A fitted model's guesses for known or invented materials

ML-r²SCAN run on CaGa3Al4 (No. 123) finished: permittivity at 633 nm (ε1) = 5.7
ML-r²SCAN run on Pd8BiP2 (No. 12) finished: permittivity at 633 nm (ε1) = -4.0